Surrogate-model predictions

According to ML-predicted DFT-HSE06, interstitial H next to interstitial Li in monoclinic HfO2 (P21/c) has a binding energy Eb for H_i^{+} + Li_i^{+} ⇌ (H_i–Li_i)^{2+} (> 0 is attractive) of -0.09 eV.